Estimates, from a fitted model

compound | ML-estimated band gap [eV]
Ca₂NCl | 3.0
Ga₅GePb₄B₁₂ | 1.2
SiAg₂TeSe₂ | 1.5
Co0.8Ru0.2Sb2 (space group Pnnm) | 0.13
KTe₂Bi | 0.58
AgZn₂BBr₂O₃ | 4.2
Bi₂Ti₃O₉ | 3.0
IrBi₉Tc₃O₂₆ | 1.7
DyNdSe₃ | 1.6
SnSe₂S₆ | 2.0
Zn0.92La0.08S | 3.2
Tl₄V₂Te₁₀.₄₅S₀.₅₅ | 0.52
Ce0.97Hf0.03O2 | 3.2
BaCo₀.₄Mn₀.₆SO | 1.6
LiZn₂Ga₀.₄Sm₀.₆O₄ | 3.5
Sr₀.₁₅LiZn₀.₈₅N | 2.0